Crystal; Symmetry; Theory; Result
KScSe2; R-3m; ML-r²SCAN+rVV10 shifted to the HSE06 gap; refractive index along the c axis at 589 nm 2.36
YFePdP2; I-4m2; ML-DFT (r2SCAN); mean imaginary dielectric constant ε₂ due to interband transitions at wavelengths of 800 to 2500 nm 29.1
BaPt5Si; P4/mmm; ML-DFT (r2SCAN); volumetric mass density 14.8 g/cc
TlZnSiO3(OH); P2_12_12_1; ML-DFT (r2SCAN); electron Fröhlich coupling constant 4.1